A fitted model's guesses for possibly hypothetical materials (not calculations)

Calculations on the Fm-3m yttrium monoselenide (100)/P4/nmm neodymium oxychloride (001) interface with ML-r2SCAN+rVV10 with HSE06 band edges (remark: this method failed a lab check; 4f levels left out) yield an electron barrier of 0.72 eV. With ML-DFT-HSE06, we obtain for Zr on Dy's site in Dy2ZnS4 (space group Pnma) (remark: further charges may be stable; 4f levels left out) a transition level above valence band (+1/0) of 2.42 eV. With ML-r2SCAN+rVV10, we obtain for a-Si0.21As0.39Se0.4 (remark: a learned potential made the glass) a Young's modulus of 17.2 GPa. With ML-r2SCAN+rVV10, we obtain for amorphous C41H59 at 2.213 g/cm³ (remark: a learned potential made the glass) a formation energy of 0.07 eV/atom. With ML-HSE06, on the structure from r2SCAN, we obtain for ordered Cd0.75Hg0.25S (space group #61) an electronic permittivity in HSE06 of 5.63. With an ML model of a dielectric-dependent hybrid with spin–orbit coupling, we obtain for Ba0.5Ca0.5Hf0.25Ti0.75O3/La0.5Y0.5GaO3 on LaGaO3(001) (remark: this method failed a lab check) a hole barrier from the first layer into the second of 0.17 eV. Calculations on a-Si0.67K0.33O1.505 with ML-DFT-r2SCAN (remark: a learned potential made the glass) yield a static dielectric constant of 5.60. Calculations on a (010) slab of Ag2S (silver sulfide) (space group #38) with ML-RPBE yield a surface energy of 0.13 J/m2. Calculations on Mn2CuB4PdO12 (space group #148) with ML-r2SCAN+U (remark: without LO-TO splitting) yield a highest zone-center phonon of 1247 cm-1. Calculations on the zinc–nickel anti-site defect pair in ZnNi8 (space group #162) (charge: 0) with ML-DFT-r2SCAN yield an energy to exchange two nearby atoms of -0.06 eV. With ML-DFT-r2SCAN, we obtain for Ta11MgSi24 (space group #5) a plasma frequency of 2.58 eV. With ML-DFT-r2SCAN, we obtain for the Ag3Ni2Mn2Po2Ge2 (112) surface (space group #63) a work function of 4.38 eV. With ML-r2SCAN with HSE06's shift, we obtain for a-Sb0.27Se0.73 (remark: a learned potential made the glass; this method failed a lab check) a predicted Tauc gap of 1.20 eV. With ML-DFT-r2SCAN, we obtain for SrLa2NiS2 (space group Pbam) a bulk modulus of 60 GPa. With ML-r2SCAN+rVV10, we obtain for Ca(CF3)2Cl2 (space group C2/m) a hole mass of 7.2 m_e. With ML-r2SCAN+rVV10, we obtain for C10H10AgF6N4PS (space group #18) a hole mass of 6.8 m_e.